Estimated by a model fitted to DFT

| formula | symmetry | case | theory | remark | result |
|---|---|---|---|---|---|
| 4H-SiC | P63mc | Au_Si substitution paired with a Cr_i interstitial | ML-estimated HSE06 | shallow levels aren't counted | energy of the +1/0 transition above the valence band top 0.81 eV |
| monoclinic HfO2 | - | N(i)(+3) | ML-estimated r2SCAN | - | migration enthalpy 1.9 eV |
| corundum (Al2O3) | - | interstitial Be next to interstitial Cu | ML-HSE06 | shallow levels aren't counted | transition level below conduction band (+3/+1) 2.9 eV |
| α-quartz SiO2 | P3221 | P_Si-Na_i complex | surrogate HSE06 | shallow levels aren't counted | transition level above valence band (0/-2) 7.5 eV |